Surrogate-model predictions

monoclinic HfO₂, Oᵢ-La_Hf pair
functional: surrogate HSE06
binding energy (positive if they attract) (Fermi level at the host's own trapped hole's level): 0.62 eV

SrTiO₃ (I4/mcm, no. 140), interstitial N diffusion, tetragonal, 3- charge state
functional: ML-predicted r2SCAN
migration barrier: 1.63 eV

sapphire (Al₂O₃), Cuᵢ-F_O pair
functional: ML-estimated HSE06
remark: shallow levels aren't counted
transition level above valence band (0/-2): 7.57 eV

anatase TiO₂, Feᵢ-Al_Ti pair
functional: ML-HSE06
remark: shallow levels aren't counted
transition level above valence band (+2/+1): 1.84 eV

InGaZnO₄ (P2/m, no. 10), Mg_In-Hf_Ga pair, compositionally ordered alloy
functional: ML-estimated HSE06
binding energy (positive if they attract) (between neutral defects): 2.93 eV

zinc-blende GaP (F-43m), K on Ga's site next to Li on Ga's site
functional: estimated HSE06
remark: shallow levels aren't counted
transition level above valence band (-2/-3): 1.34 eV

rhombohedral LaAlO3 (R-3c), Ti on La's site next to interstitial vanadium (V, which isn't a vacancy)
functional: ML-HSE06
remark: shallow levels aren't counted
transition level below conduction band (+4/+3): 3.08 eV

Si, Kᵢ-Coᵢ pair
functional: estimated HSE06
binding energy (positive if they attract) (Co_i(+1) + K_i(+1) → Co_i–K_i(+2)): -0.21 eV